Surrogate-model predictions

Q: What does ML-predicted HSE06 give for a nearest-neighbor pair of a Mn atom at an interstitial site and a Ga vacancy in β-Ga2O3 (remark: shallow levels aren't counted)?
A: The (-1/-2) level measured from the valence band maximum is 3.98 eV.

Task: estimate the surrogate HSE06 result for Na substituting for Ga and an extra Li atom between lattice sites side by side in wurtzite GaN (P63mc).
Answer: binding energy in the neutral charge state 3.53 eV

Q: What does ML-predicted HSE06 give for the Be_Hf-Co_i complex in monoclinic HfO2?
A: The binding energy, neutral complex from neutral partners is 6.54 eV.

Task: estimate the surrogate HSE06 result for Ga on La's site next to interstitial H in rhombohedral perovskite LaAlO3.
Answer: pair binding energy at total charge +2 0.63 eV

Q: What does ML-estimated HSE06 give for Ga substituting for Zn beside a Ga atom occupying an In site in InGaZnO4 (P2/m) (an ordered alloy)?
A: The binding energy for E_F pinned at the conduction band's bottom is 0.08 eV.

Q: What does surrogate HSE06 give for Au hopping via vacancies in SiC (P63mc) (4H, on Si's site, paired with a vacancy of Si, charge 0)?
A: The rate-limiting migration barrier is 4.39 eV.

Task: estimate the ML-estimated HSE result for C at the B position paired with interstitial vanadium in hexagonal boron nitride.
Answer: complex binding energy (isolated defects minus complex) for Fermi energy at the conduction band edge 2.11 eV

Q: What does surrogate HSE06 give for Mg substituting for Ge and Ti at a site normally held by Ge side by side in quartz-type GeO2 (remark: shallow levels aren't counted)?
A: The transition level above valence band (+2/+1) is 0.36 eV.

Q: What does estimated HSE06 give for O occupying one S site paired with a single Mn interstitial at nearest-neighbour distance in zinc-blende ZnS?
A: The binding energy for E_F pinned at mid-gap is 0.48 eV.

Task: estimate the surrogate HSE06 result for a complex of carbon on the nitrogen site and iron on the aluminum site in wurtzite AlN (remark: shallow levels aren't counted).
Answer: position of the 0/-1 level above the VBM 2.21 eV

Q: What does ML-HSE06 give for interstitial Li beside Al substituting for Zn in wurtzite ZnO?
A: The binding energy for E_F pinned at the conduction band's bottom is -0.59 eV.

Task: estimate the ML-r2SCAN result for the Pd_N–V_N complex in TiN (Fm-3m) (rock-salt).
Answer: migration enthalpy 3.35 eV

Task: estimate the estimated HSE06 result for beryllium substituting for carbon next to an oxygen interstitial in diamond (remark: shallow levels aren't counted).
Answer: transition level for 0/-1 relative to the VBM 2.61 eV

Q: What does ML-predicted HSE06 give for a fluorine atom occupying an oxygen site next to an extra, interstitial manganese atom in sapphire (Al2O3) (remark: shallow levels aren't counted)?
A: The energy of the +3/+2 transition above the valence band top is 2.98 eV.

Q: What does estimated HSE06 give for Mg substituting for Si next to Sr on the Si site in beta-Si3N4 (P63/m) (remark: shallow levels aren't counted)?
A: The ε(-2/-3) measured down from the conduction band edge is 2.99 eV.

Task: estimate the estimated HSE06 result for Cu substituting for Mg with a single F atom replacing O as its nearest neighbour in rock-salt MgO.
Answer: binding energy of the neutral pair 3.8 eV

Q: What does ML-predicted r2SCAN give for the -1 state of Pd_Si bound to a nearest-neighbour Si vacancy in Si (Fd-3m) (diamond-cubic)?
A: The migration barrier is 1.17 eV.

Task: estimate the ML-estimated HSE06 result for the nearest-neighbour configuration of Si occupying one Zr site and one K atom in an interstitial position in monoclinic ZrO2.
Answer: energy gain upon Si_Zr(-1) + K_i(+1) → Si_Zr–K_i(0) 0.92 eV

Task: estimate the ML-predicted HSE06 result for the 1NN complex of substitutional Re on the Sn site with P on the O sublattice in rutile SnO2.
Answer: binding energy associated with P_O(+1) + Re_Sn(+3) → P_O–Re_Sn(+4) -0.34 eV

Q: What does surrogate HSE06 give for the P_O-F_i pair in alpha-quartz SiO2?
A: The complex binding energy for total charge 0 is 3.12 eV.

Q: What does surrogate HSE06 give for boron at an indium site next to nickel substituting for indium in CuAu-type InGaAs2 (an ordered alloy) (remark: shallow levels aren't counted)?
A: The transition level above valence band (0/-1) is 0.16 eV.

Task: estimate the ML-estimated hybrid DFT (HSE06) result for a substitutional In atom neighboring the vanadium interstitial in diamond-cubic germanium (Fd$\bar{3}$m) (remark: shallow levels aren't counted).
Answer: (+1/0) defect level above the top of the valence band 0.55 eV

Q: What does ML-r2SCAN give for the +3 state of interstitial Lu atoms in ZrSiO4 (zircon-type)?
A: The migration barrier is 0.81 eV.

Q: What does surrogate HSE06 give for La on Hf's site next to a vacancy of Zr in HfZrO4 (Pc) (an ordered alloy) (remark: shallow levels aren't counted)?
A: The ε(-3/-5) − E_V is 2.28 eV.

Q: What does estimated HSE06 give for the La_Sn-V_Sn complex in litharge-type SnO?
A: The energy released by the reaction La_Sn(+1) + v_Sn(-2) → La_Sn–v_Sn(-1) is 1.12 eV.

Q: What does ML-estimated HSE06 give for F atom at an interstitial site in the +1 charge state in tetragonal SrTiO3?
A: The rate-limiting migration barrier is 2.33 eV.

Task: estimate the ML-estimated HSE06 result for the 1NN complex of C at a site normally held by Zn with the V_Zn defect in zinc-blende ZnSe.
Answer: binding energy (positive if they attract) (C_Zn(+2) + v_Zn(-1) → C_Zn–v_Zn(+1)) 1.32 eV

Q: What does estimated HSE06 give for the S_O-Ta_In complex in bixbyite In2O3 (Ia-3) (remark: shallow levels aren't counted)?
A: The thermodynamic charge transition level (+8/+4) from the valence band is 0.35 eV.

Task: estimate the estimated HSE06 result for a complex of the C_P substitutional defect and a vacancy left by a missing Ga atom at nearest-neighbour separation in zinc-blende GaP.
Answer: energy released by the reaction C_P(-1) + v_Ga(0) → C_P–v_Ga(-1) 0.18 eV

Task: estimate the ML-estimated HSE06 result for the B_La-F_i complex in hexagonal La2O3 (remark: shallow levels aren't counted).
Answer: thermodynamic charge transition level (-1/-3) from the valence band 4.74 eV

Task: estimate the surrogate HSE06 result for the 1NN complex of a vacancy on the In sublattice with Ta on the In sublattice in zinc-blende InP (remark: shallow levels aren't counted).
Answer: transition level above valence band (+1/0) 0.17 eV

Task: estimate the ML-predicted HSE06 result for a nitrogen atom at an interstitial site beside a fluorine interstitial in wurtzite BeO.
Answer: binding energy (attraction positive) for F_i(-1) + N_i(0) → F_i–N_i(-1) 0.95 eV